* CoSn₂/Cd₂SeTe (001): ML-DFT (r2SCAN) energy per unit interface area 0.47 J/m2
* K/GaN (10-10): ML-DFT (r2SCAN) energy per unit interface area 1.45 J/m2
* ZrNi₂Si₂/InAs (110): ML-DFT (r2SCAN) energy per unit interface area 1.08 J/m2
* Nb₂Se₃/InAlAs₂ (001): ML-DFT (r2SCAN) energy per unit interface area 0.75 J/m2
* AuGa₂/ZnO (000-1): ML-DFT (r2SCAN) energy per unit interface area 0.69 J/m2
* NiAs/InAlAs₂ (110): ML-DFT (r2SCAN) energy per unit interface area 0.86 J/m2
* LaOs₂/Si (111): ML-DFT (r2SCAN) energy per unit interface area -0.92 J/m2
* Y₃Ge₅/3C-SiC (110): ML-DFT (r2SCAN) energy per unit interface area 1.86 J/m2
* ZrMo₂/β-Ga₂O₃ (100): ML-DFT (r2SCAN) energy per unit interface area -2.50 J/m2
* Sc₃Si₅/CdSe (10-10): ML-DFT (r2SCAN) energy per unit interface area -0.48 J/m2
* La₂Sb/β-Ga₂O₃ (100): ML-DFT (r2SCAN) energy per unit interface area -4.32 J/m2
* PdCoO2 on AlGaN2(10-10): ML-DFT (r2SCAN) energy per unit interface area -0.88 J/m2